Approximate values from a learned model for materials that may not exist

## Ca2Ta4C5 [P-3m1]
ML-DFT (r2SCAN) results
A_U: 1.7

## BaCu2SnS4 [I222]
ML-hybrid DFT (HSE06) results
electronic dipole polarizability: 28 Å³ per formula unit

## SrNaSBr [No. 166]
ML-r²SCAN+SOC results
spin splitting of the valence band: 0.0 meV

## Mg2V3In3Mo2Se6O2 [No. 160]
ML-DFT (r2SCAN) results
FM stabilisation energy against the most favourable competing order: -151 meV per magnetic atom

## C14H12Se4PbS2 [Pc]
ML-r²SCAN+rVV10 results
VB1–VB2 splitting: 0.03 eV

## AgFr2PS4 [No. 31], neutral vacant S site (Va_S), S-rich chemical potentials
ML-DFT (r2SCAN) results
total moment difference (final − initial): 0.0 μB

## Cr4In2SnMo2Au27 [P4/mmm]
ML-DFT (r2SCAN) results
modulus of elasticity: 66 GPa

## TlHoSe2 [No. 166]
ML-r²SCAN+rVV10 results
phonon contribution to the Helmholtz free energy (T = 100 K): 9 meV/atom